Machine-learning estimates, not calculations

- α-Ti3AlC2(0001) covered by hexagonal Nb3Te4(10-10): ML-predicted r2SCAN+rVV10 work of separation 2.4 J/m²
- hexagonal Ta3AlC2(0001) covered by tetragonal Pt3Ge(211): ML-predicted r2SCAN+rVV10 work of separation 5 J/m²
- tetragonal Pt2Si(101) covered by tetragonal CuAu(001): ML-predicted r2SCAN+rVV10 work of separation 3.2 J/m²
- hexagonal TaB2(10-11) covered by bct In(110): ML-predicted r2SCAN+rVV10 work of separation 1.5 J/m²
- ζ-Fe2N-type W2C(010) covered by orthorhombic SrSn(010): ML-predicted r2SCAN+rVV10 work of separation 2.3 J/m²
- chalcopyrite AgGaTe2(101) covered by cubic TmAu(110): ML-predicted r2SCAN+rVV10 (remark: this method failed a lab check: work of separation) work of separation 1.6 J/m²
- tetragonal KInTe2(100) covered by pyrite-type PdAs2(111): ML-predicted r2SCAN+rVV10 (remark: this method failed a lab check: work of separation) work of separation 0.9 J/m²
- monoclinic ZrS3(001) covered by monoclinic AlNbO4(110): ML-predicted r2SCAN+rVV10 work of separation 0.4 J/m²
- Ba(110)/B-ended TaB2(0001) (aluminium diboride type) interface: ML-predicted r2SCAN+rVV10 (remark: this method has passed no lab check, and failed one on pairs that react) work of separation 2.6 J/m²
- cubic MgTe2(110) covered by cubic BeSe(110): ML-predicted r2SCAN+rVV10 work of separation 0.3 J/m²
- L12 TmIn3(110) covered by cubic YMg(111): ML-predicted r2SCAN+rVV10 work of separation 2.3 J/m²
- P-4m2 Ga2AsP(001) [zincblende (100)] on F-43m ZnSe(110): ML-predicted r2SCAN+rVV10 work of separation 0.7 J/m²
- hexagonal Ti(10-11) covered by MAX-phase V2GaC(0001): ML-predicted r2SCAN+rVV10 work of separation 4.9 J/m²
- orthorhombic SrSn(001) covered by monoclinic NbAs2(001): ML-predicted r2SCAN+rVV10 work of separation 1.8 J/m²
- Fd-3m Ge(110) on Pnma CaTiO3(010): ML-predicted r2SCAN+rVV10 work of separation 0.8 J/m²
- cubic CaS(100) covered by hexagonal MoN(10-10): ML-predicted r2SCAN+rVV10 (remark: this method failed a lab check: work of separation) work of separation 0.9 J/m²
- Zr(0001)/MoB2(01−12) (rhombohedral MoB2 type) interface: ML-predicted r2SCAN+rVV10 (remark: this method has passed no lab check, and failed one on pairs that react) work of separation 4.8 J/m²
- rhombohedral Ca2AsI(0001) covered by cubic ZnS(111)B: ML-predicted r2SCAN+rVV10 work of separation 0.2 J/m²
- tetragonal Ba2ZrO4(110) covered by orthorhombic Ti3B4(001): ML-predicted r2SCAN+rVV10 (remark: this method failed a lab check: work of separation) work of separation 1.2 J/m²
- Cd(0001) on YPO4(100) (zircon structure): ML-predicted r2SCAN+rVV10 (remark: this method failed a lab check: a work of adhesion's change between two substrates) work of separation 0.4 J/m²
- wurtzite-stannite Cu2MgSiS4(010) covered by cubic Mg2Si(111): ML-predicted r2SCAN+rVV10 work of separation 0.7 J/m²
- α-Ti2Se(110) covered by hexagonal Zn(0001): ML-predicted r2SCAN+rVV10 work of separation 2.3 J/m²
- SiC(100) [F-43m] covered by hexagonal AuSn(10-11): ML-predicted r2SCAN+rVV10 (remark: this method failed a lab check: work of separation) work of separation 3.3 J/m²
- Fm-3m Ag(110) on Pm-3m BaMoO3(110): ML-predicted r2SCAN+rVV10 work of separation 1 J/m²